Estimated by a model fitted to DFT

ML-estimated HSE06 run on β-Ga2O3, Li_i-Mn_i pair finished: charge-neutral pair binding energy = 0.17 eV
estimated HSE06 run on 4H-SiC, K on Si's site next to interstitial Cu finished: binding energy of the complex formed via K_Si(-1) + Cu_i(+1) → K_Si–Cu_i(0) = 1.47 eV
estimated HSE06 run on wurtzite GaN (space group P63mc), N in place of one Ga atom next to interstitial Ga finished: binding energy associated with N_Ga(-1) + Ga_i(+1) → N_Ga–Ga_i(0) = 4.96 eV
estimated HSE06 run on w-AlN, As_N substitutional defect immediately neighbouring the Sc_Al substitutional defect finished: binding energy of the pair in charge state +4 = 0.66 eV
surrogate HSE06 run on h-BN (space group P63/mmc), complex of a Br_N substitution and a missing B atom finished: binding energy of the pair in charge state +2 = 4.56 eV
ML-HSE06 run on monoclinic HfO2, Ti on Hf's site next to interstitial Hf finished: complex binding energy for total charge -2 = 1.17 eV
ML-predicted HSE06 run on diamond-cubic Ge (space group Fd-3m), Zn on Ge's site next to interstitial Cl finished: binding energy (positive if they attract) (Fermi level at the conduction band's bottom) = 0.92 eV
estimated HSE06 run on crystalline InGaZnO4, with Ga and Zn ordered in rows, Re on Zn's site next to Sn on In's site finished: energy released by the reaction Re_Zn(+1) + Sn_In(+1) → Re_Zn–Sn_In(+2) = -0.34 eV
surrogate HSE06 run on anatase TiO2, K atom at an interstitial site beside P on the Ti site finished: energy released by the reaction P_Ti(+1) + K_i(+1) → P_Ti–K_i(+2) = 0.19 eV
ML-predicted HSE06 run on diamond cubic Si (space group Fd-3m), In_Si-Cl_i pair finished: binding energy with the Fermi level at the conduction band's bottom = 0.66 eV
ML-estimated HSE06 run on Hf0.5Zr0.5O2 in hafnia's polar orthorhombic form, with Hf and Zr in alternate (001) planes, complex of substitutional P on the O sublattice and Ta at a Hf site finished: complex binding energy, P_O(-1) + Ta_Hf(-1) → P_O–Ta_Hf(-2) = 0.62 eV
ML-estimated HSE06 run on zinc-blende GaSb, nearest-neighbor pair of S substituting for Sb and O on the Sb site finished: binding energy (positive if they attract) (between neutral defects) = 1 eV